# ML estimates

ML-r²SCAN run on SrH2P2O7 [C2/c, No. 15], T = 300 K finished: lattice contribution to thermal conductivity in the isotopically pure limit = 2.4 W/mK
ML-r2SCAN+rVV10 run on trigonal Sc2C(0001)/rhombohedral Ba3Nb2O8(0001) (remark: this method failed a lab check) finished: W_sep = 1.0 J/m²
ML-r2SCAN+rVV10 run on Ga2Te2Se [I4/mcm] (remark: without LO-TO splitting) finished: highest phonon wavenumber at q = 0 (without LO–TO splitting) = 274 cm-1
ML-r2SCAN+rVV10 run on amorphous Si0.33Se0.29Ge0.21Sb0.17 (remark: a learned potential made the glass) finished: modulus of elasticity = 45 GPa
ML-r2SCAN+rVV10 run on amorphous Si49Ti34Ge13Zr4 oxide (remark: a learned potential made the glass) finished: modulus of elasticity = 66 GPa
ML-r²SCAN run on Y6CN2S3(11-3) slab [C2/m, No. 12] finished: work function φ = 2.2 eV
ML-r2SCAN+rVV10 run on IrEr2K3S6(100) slab [C2/m, No. 12] finished: γ_surf = 0.6 J/m²
ML-HSE06 run on amorphous Se0.55Ge0.34Ga0.07As0.04 (remark: a learned potential made the glass) finished: estimated electronic band gap ignoring tail states = 2.0 eV
ML-r2SCAN+rVV10 run on amorphous Sn0.69Zr0.25Sc0.06O1.97 (remark: a learned potential made the glass) finished: modulus of elasticity = 130 GPa
ML-r2SCAN+rVV10 run on Zn4Sn2Sr3(11-1) slab [C2/c, No. 15] finished: γ_surf = 0.8 J/m²
ML-r2SCAN+rVV10 with HSE06 band edges run on monolayer Bi2Se3 in contact with Pd(100) (remark: this method failed a lab check) finished: Schottky barrier to the conduction band = -0.5 eV
ML-HSE06 run on FeK2S2 [Ibam, No. 72] finished: ε_inf = 3.8
an ML model of the study of adsorption in HSE06+D4 (starting from r2SCAN's structures) run on Pm3Cu5 [P-62m], (21-30) surface finished: ΔE_H* (HSE06+D4) = -0.9 eV
ML-r2SCAN with HSE06 band edges run on V3Pd–SiGe(001) interface (remark: this method failed a lab check) finished: Schottky barrier to the conduction band = 0.6 eV
ML-r2SCAN+U run on FeMnTlF6 [P321, No. 150] (remark: without LO-TO splitting) finished: highest phonon wavenumber at q = 0 (without LO–TO splitting) = 509 cm-1
ML-r²SCAN run on SrY2Ge3O10 [P31m] (remark: without LO-TO splitting) finished: highest phonon wavenumber at q = 0 (without LO–TO splitting) = 837 cm-1
ML-r²SCAN run on Hf3RhC [Cmcm], (010) surface finished: γ_surf = 2.1 J/m²
ML-r2SCAN and r2SCAN+rVV10 run on CoZn4S5 [I-4, No. 82] finished: ε(0) = 9
an ML model of a dielectric-dependent hybrid with spin–orbit coupling run on β-Al0.75In0.25GaO3/β-Al0.25In0.5Ga1.25O3 heterojunction, strained to β-AlGaO3 (−201) (remark: this method failed a lab check) finished: conduction band offset (β-Al0.25In0.5Ga1.25O3 relative to β-Al0.75In0.25GaO3) = -0.6 eV
ML-r²SCAN run on Sn3FeSr [I4mm, No. 107] finished: Drude plasma energy ħΩ_p = 3.0 eV
ML-r²SCAN run on La2Sb–InAs(001) interface finished: interface energy = -1.6 J/m²
ML-r2SCAN with HSE06's shift run on amorphous Zn48Ta32Fe20 oxide (remark: a learned potential made the glass; this method failed a lab check) finished: estimated Tauc-plot optical bandgap = 4.2 eV
ML-r2SCAN+U run on V2Fe3P6O24S [P1, No. 1] finished: bulk modulus = 123 GPa
ML-HSE06 run on Ga3Ti2Ac3Ge4N14(100) slab [P212121, No. 19], from the bulk band edges finished: ionization potential (IP) = 5.3 eV